Output of a DFT surrogate (not first-principles results)

With an ML model of a dielectric-dependent hybrid + spin-orbit coupling, we obtain for the PbHfO3/Ba0.5Ca0.5HfO3 interface grown on BaSn0.25Ti0.75O3(001) (remark: this method failed a lab check) a valence band offset E_v(PbHfO3) − E_v(Ba0.5Ca0.5HfO3) of 1.2 eV. With an ML model of a dielectric-dependent hybrid + spin-orbit coupling, we obtain for the β-In0.25Ga1.75O3/β-Al0.75Ga1.25O3 interface grown on β-AlIn0.25Ga0.75O3(001) (remark: this method failed a lab check) a valence band offset E_v(β-In0.25Ga1.75O3) − E_v(β-Al0.75Ga1.25O3) of 0.1 eV. With an ML model of a dielectric-dependent hybrid + spin-orbit coupling, we obtain for the β-Al1.5Ga0.5O3/β-Ga2O3 interface grown on β-Al1.5In0.25Ga0.25O3(001) (remark: this method failed a lab check) a valence band offset E_v(β-Al1.5Ga0.5O3) − E_v(β-Ga2O3) of -0.3 eV. Calculations on LaInO3/KTaO3 on SrGeO3(001) with an ML model of a dielectric-dependent hybrid + spin-orbit coupling (remark: this method failed a lab check) yield a valence band offset E_v(LaInO3) − E_v(KTaO3) of 0.6 eV. With an ML model of a dielectric-dependent hybrid + spin-orbit coupling, we obtain for the BiLuO3/KTaO3 interface grown on SrHf0.75Ti0.25O3(001) (remark: this method failed a lab check) a valence band offset E_v(BiLuO3) − E_v(KTaO3) of 0.9 eV. With an ML model of a dielectric-dependent hybrid + spin-orbit coupling, we obtain for SrZr0.5Ti0.5O3/SrHfO3 on NdGaO3(001) (remark: this method failed a lab check) a valence band offset E_v(SrZr0.5Ti0.5O3) − E_v(SrHfO3) of 0.2 eV. With an ML model of a dielectric-dependent hybrid + spin-orbit coupling, we obtain for the BaZrO3/CaZrO3 interface grown on PbZr0.5Ti0.5O3(001) (remark: this method failed a lab check) a valence band offset E_v(BaZrO3) − E_v(CaZrO3) of 0.1 eV. Calculations on the Sr0.5Ca0.5TiO3/BiAlO3 interface grown on BaSnO3(001) with an ML model of a dielectric-dependent hybrid + spin-orbit coupling (remark: this method failed a lab check) yield a valence band offset E_v(Sr0.5Ca0.5TiO3) − E_v(BiAlO3) of -0.3 eV. Calculations on the PbHf0.75Ti0.25O3/LaScO3 interface grown on NaTa0.25Nb0.75O3(001) with an ML model of a dielectric-dependent hybrid + spin-orbit coupling (remark: this method failed a lab check) yield a valence band offset E_v(PbHf0.75Ti0.25O3) − E_v(LaScO3) of 0.9 eV. With an ML model of a dielectric-dependent hybrid + spin-orbit coupling, we obtain for the K0.5Ag0.5Nb0.75Sb0.25O3/AgNbO3 interface grown on LaGaO3(001) (remark: this method failed a lab check) a valence band offset E_v(K0.5Ag0.5Nb0.75Sb0.25O3) − E_v(AgNbO3) of -0.7 eV. With an ML model of a dielectric-dependent hybrid + spin-orbit coupling, we obtain for the Ca0.5Pb0.5SnO3/K0.5Na0.5TaO3 interface grown on Ba0.5Sr0.5TiO3(001) (remark: this method failed a lab check) a valence band offset E_v(Ca0.5Pb0.5SnO3) − E_v(K0.5Na0.5TaO3) of 0.9 eV. Calculations on the CaSnO3/LaScO3 interface grown on SrTiO3(001) with an ML model of a dielectric-dependent hybrid + spin-orbit coupling (remark: this method failed a lab check) yield a valence band offset E_v(CaSnO3) − E_v(LaScO3) of -0.9 eV. With an ML model of a dielectric-dependent hybrid + spin-orbit coupling, we obtain for the Ba0.5Sr0.5ZrO3/KTaO3 interface grown on Ca0.5Pb0.5SnO3(001) (remark: this method failed a lab check) a valence band offset E_v(Ba0.5Sr0.5ZrO3) − E_v(KTaO3) of -0.3 eV. With an ML model of a dielectric-dependent hybrid + spin-orbit coupling, we obtain for PbZrO3/LaScO3 on Sr0.5Pb0.5Sn0.75Ti0.25O3(001) (remark: this method failed a lab check) a valence band offset E_v(PbZrO3) − E_v(LaScO3) of 0.8 eV. Calculations on the PbTiO3/LaGa0.75Sc0.25O3 interface grown on LSAT(001) with an ML model of a dielectric-dependent hybrid + spin-orbit coupling (remark: this method failed a lab check) yield a valence band offset E_v(PbTiO3) − E_v(LaGa0.75Sc0.25O3) of 1.4 eV. With an ML model of a dielectric-dependent hybrid + spin-orbit coupling, we obtain for the Ca0.5Pb0.5ZrO3/SrZr0.75Hf0.25O3 interface grown on Ba0.5Pb0.5TiO3(001) (remark: this method failed a lab check) a valence band offset E_v(Ca0.5Pb0.5ZrO3) − E_v(SrZr0.75Hf0.25O3) of 1.6 eV. Calculations on the β-Al1.5In0.25Ga0.25O3/β-AlIn0.25Ga0.75O3 interface grown on β-Al0.75In0.5Ga0.75O3(−201) with an ML model of a dielectric-dependent hybrid + spin-orbit coupling (remark: this method failed a lab check) yield a valence band offset E_v(β-Al1.5In0.25Ga0.25O3) − E_v(β-AlIn0.25Ga0.75O3) of -0.1 eV. Calculations on the SrSnO3/KTaO3 interface grown on NaTaO3(001) with an ML model of a dielectric-dependent hybrid + spin-orbit coupling (remark: this method failed a lab check) yield a valence band offset E_v(SrSnO3) − E_v(KTaO3) of -0.3 eV. With an ML model of a dielectric-dependent hybrid + spin-orbit coupling, we obtain for the LaAlO3/Sr0.5Ca0.5Sn0.25Ti0.75O3 interface grown on AgNbO3(001) (remark: this method failed a lab check) a valence band offset E_v(LaAlO3) − E_v(Sr0.5Ca0.5Sn0.25Ti0.75O3) of 0.2 eV. With an ML model of a dielectric-dependent hybrid + spin-orbit coupling, we obtain for La0.5Bi0.5InO3/CaSnO3 on LaScO3(001) (remark: this method failed a lab check) a valence band offset E_v(La0.5Bi0.5InO3) − E_v(CaSnO3) of 1.4 eV. With an ML model of a dielectric-dependent hybrid + spin-orbit coupling, we obtain for PbZr0.5Hf0.5O3/LaAl0.5Y0.5O3 on Sr0.5Pb0.5Hf0.25Sn0.75O3(001) (remark: this method failed a lab check) a valence band offset E_v(PbZr0.5Hf0.5O3) − E_v(LaAl0.5Y0.5O3) of 0.8 eV. Calculations on the KTa0.5Nb0.5O3/LaGa0.25Sc0.75O3 interface grown on KTaO3(001) with an ML model of a dielectric-dependent hybrid + spin-orbit coupling (remark: this method failed a lab check) yield a valence band offset E_v(KTa0.5Nb0.5O3) − E_v(LaGa0.25Sc0.75O3) of 0.0 eV. Calculations on the AgNbO3/SrTiO3 interface grown on BaHf0.5Ge0.5O3(001) with an ML model of a dielectric-dependent hybrid + spin-orbit coupling (remark: this method failed a lab check) yield a valence band offset E_v(AgNbO3) − E_v(SrTiO3) of 0.4 eV. With an ML model of a dielectric-dependent hybrid + spin-orbit coupling, we obtain for β-In0.25Ga1.75O3/β-Al1.25In0.5Ga0.25O3 on β-Al1.25In0.25Ga0.5O3(010) (remark: this method failed a lab check) a valence band offset E_v(β-In0.25Ga1.75O3) − E_v(β-Al1.25In0.5Ga0.25O3) of 0.1 eV.